Machine-learning estimates for materials that may not exist

AgLa5S8 [#9] / ML-r2SCAN meta-GGA / non-SOC r2SCAN band gap: 1.79 eV
a-Zr0.62Bi0.3Nb0.08O1.89 / ML-r2SCAN+rVV10 (remark: a learned potential made the glass) / mean number of nearest neighbours around a cation: 6.11